# Surrogate-model predictions for possibly hypothetical materials (not simulated directly)

Calculations on monolayer GaSe on Bi(0001) with ML-r2SCAN+rVV10 with HSE06 band edges (remark: this method failed a lab check) yield an electron barrier of 0.64 eV.
With ML-r2SCAN with HSE06 band edges, we obtain for CaSi2 on β-Ga2O3(-201) (remark: this method failed a lab check) an electron barrier of -0.30 eV.
Calculations on melt-quenched amorphous Ta₂O₅-La₂O₃-Nb₂O₅-SiO₂ (molar ratio 44.1:24.3:11.7:19.8) with ML-r2SCAN+rVV10 (remark: a learned potential made the glass) yield a density of 6.49 g/cm³.
With ML-DFT (r2SCAN), we obtain for Gd2Hf6Ga4Fe2C3 (Immm) a resistivity at 300 K of 69 μΩ cm.
Calculations on the (0001) surface of Dy2GeI2 (P-3m1) with ML-r2SCAN+rVV10 (remark: 4f levels left out) yield an ionization potential of 4.65 eV.
With ML-DFT (r2SCAN), we obtain for amorphous Si29Sn4Te50Se17 (remark: a learned potential made the glass) a static dielectric constant of 11.0.
Calculations on a (111) slab of Ba₃O₄ (Pm3̄n, no. 223) with ML-DFT (r2SCAN) yield an adsorption energy of OH by r2SCAN of -0.03 eV.
Calculations on a (110) slab of Be₂GeO₄ (I4̄2d, no. 122) (from the bulk band edges) with ML-DFT (r2SCAN) yield an ionization potential of 8.88 eV.
Calculations on tugarinovite-structured MoO₂ (100) covered by Sn (100) with ML-r2SCAN+rVV10 (remark: this method failed a lab check) yield a work of separation of 0.85 J/m².
Calculations on the SiGe (Ge fraction 0.40625)/SiGe (Ge fraction 0.28125) interface grown on Ge(001) with ML-HSE06 + spin-orbit coupling (remark: this method failed a lab check) yield an electron barrier from the first layer into the second of -0.12 eV.
Calculations on the Ti–ZrO₂ interface with ML-DFT (r2SCAN) (remark: a learned potential made the glass; this method failed a lab check) yield an effective work function of 3.73 eV.
Calculations on the Tl₃Ba–SiO₂ interface with ML-DFT (r2SCAN) (remark: a learned potential made the glass) yield a unrelaxed work of separation of 1.15 J/m².